Surrogate-model predictions

Q: What does ML-predicted r2SCAN+rVV10 give for Pnma TiSi(110) on I4/mmm Ba4Sb2O(001) (remark: this method failed a lab check: work of separation)?
A: The work of separation is 1 J/m².

Q: What does ML-predicted r2SCAN+rVV10 give for Ni(111) [Fm-3m] deposited on Co(10-11) [P6_3/mmc]?
A: The work of separation is 4.3 J/m².

Q: What does ML-predicted r2SCAN+rVV10 give for ScS(100) [Fm-3m] deposited on TaAs(103) [I4_1md]?
A: The work of separation is 1.3 J/m².

Task: estimate the ML-predicted r2SCAN+rVV10 result for P-3m1 HfTe2(0001) on Pm-3m LaPb3(100).
Answer: work of separation 0.9 J/m²

Q: What does ML-predicted r2SCAN+rVV10 give for P-6m2 LiPd(0001) on P63/mmc Mg(10-11)?
A: The work of separation is 2.9 J/m².

Q: What does ML-predicted r2SCAN+rVV10 give for CoB(001) [Pnma] deposited on 4H SiC(0001)A (remark: this method failed a lab check: work of separation)?
A: The work of separation is 4.9 J/m².

Task: estimate the ML-predicted r2SCAN+rVV10 result for CsO(011) [Immm] deposited on Si(100) [Fd-3m].
Answer: work of separation 0.4 J/m²

Q: What does ML-predicted r2SCAN+rVV10 give for LaPd3(100) [Pm-3m] deposited on BaZrO3(100) [Pm-3m] (remark: this method failed a lab check: work of separation)?
A: The work of separation is 2.3 J/m².

Task: estimate the ML-predicted r2SCAN+rVV10 result for PdSi(011) [Pnma] deposited on W(100) [Im-3m].
Answer: work of separation 4.3 J/m²

Q: What does ML-predicted r2SCAN+rVV10 give for P21/c MoO2(100) on Fm-3m Co(100)?
A: The work of separation is 2.2 J/m².

Task: estimate the ML-predicted r2SCAN+rVV10 result for R-3m Bi(0001) on Pm-3m Ti3AlN(110).
Answer: work of separation 2.6 J/m²

Task: estimate the ML-predicted r2SCAN+rVV10 result for TaN(100) [Fm-3m] deposited on Mo(111) [Im-3m].
Answer: work of separation 3.5 J/m²

Task: estimate the ML-predicted r2SCAN+rVV10 result for Cr3C(010) [Pnma] deposited on Cr(100) [Im-3m].
Answer: work of separation 4.7 J/m²

Q: What does ML-predicted r2SCAN+rVV10 give for Ni3N(0001) [P6_322] deposited on Ag3AsS4(010) [Pmn2_1] (remark: this method failed a lab check: work of separation)?
A: The work of separation is 2.2 J/m².

Q: What does ML-predicted r2SCAN+rVV10 give for I4/mcm Pt3Ge(101) on Pm-3m PaIr3(100)?
A: The work of separation is 3.8 J/m².

Task: estimate the ML-predicted r2SCAN+rVV10 result for Pbcn V2C(010) on P21/m TaSe3(001).
Answer: work of separation 2.2 J/m²

Task: estimate the ML-predicted r2SCAN+rVV10 result for the interface between Ca(001) and LiGaO2(010) (remark: this method failed a lab check: a work of adhesion's change between two substrates).
Answer: work of separation 2.1 J/m²

Q: What does ML-predicted r2SCAN+rVV10 give for Ag2F(10-10) [P-3m1] deposited on CuI(110) [F-43m] (remark: this method failed a lab check: work of separation)?
A: The work of separation is 0.6 J/m².

Q: What does ML-predicted r2SCAN+rVV10 give for LaRh(010) [Cmcm] deposited on Na3OCl(100) [Pm-3m] (remark: this method failed a lab check: work of separation)?
A: The work of separation is 1.1 J/m².

Q: What does ML-predicted r2SCAN+rVV10 give for P42/mnm MoO2(001) on P4/nmm InBi(001)?
A: The work of separation is 1 J/m².

Q: What does ML-predicted r2SCAN+rVV10 give for Ti3B4(001) [Immm] deposited on CaSc2O4(100) [Pnma] (remark: this method failed a lab check: work of separation)?
A: The work of separation is 1.3 J/m².

Q: What does ML-predicted r2SCAN+rVV10 give for R-3m B(11-20) on P2/c MgWO4(110)?
A: The work of separation is 2.5 J/m².

Q: What does ML-predicted r2SCAN+rVV10 give for Pm-3m SrTl(100) on I-42m Ag2ZnSnS4(001) (remark: this method failed a lab check: work of separation)?
A: The work of separation is 2.5 J/m².

Q: What does ML-predicted r2SCAN+rVV10 give for Ti(10-11) [P6_3/mmc] deposited on ZnIn2Se4(100) [I-4] (remark: this method failed a lab check: work of separation)?
A: The work of separation is 2.4 J/m².